Machine-learning estimates for known or invented materials (not first-principles results).

When a single titanium impurity atom in α-tungsten is calculated with ML-DFT (r2SCAN), the enthalpy of solution from the pure element is -0.75 eV.

We ran ML-hybrid DFT (HSE06) on a Mg dopant on an Al site in Ba₈Al₁₀O₅(BO₃)₁₂ in P1̄ (remark: further charges may be stable) and found that its (0/-) level relative to the valence band maximum is 0.96 eV.

We ran ML-DFT (r2SCAN) on a NiSi₂/InAlAs₂ (110) Schottky junction and found that its areal energy density of the interface is 0.97 J/m^2.

When N vacancy in Cd2SnGeN4 in I-4 is calculated with ML-DD-RSH-CAM (remark: further charges may be stable), the (+/0) level relative to the valence band maximum is 1.42 eV.

When the Mg₃W₂TeSe₁₂(010) surface in P2/c is calculated with ML-DFT (r2SCAN), the ionization energy is 5.32 eV.

We ran ML-r²SCAN+rVV10 on Cs₂Te₃ in Cmc2₁ and found that its bulk modulus B_0 is 14.5 GPa.

We ran ML-r²SCAN+rVV10 on amorphous B44C25H31 at 2.203 g/cm³ (remark: a learned potential made the glass) and found that its tensile modulus is 266 GPa.

When ScTh₂PSb₂S in R3m is calculated with ML-hybrid DFT (HSE06), the predicted E_gap is 0.00 eV.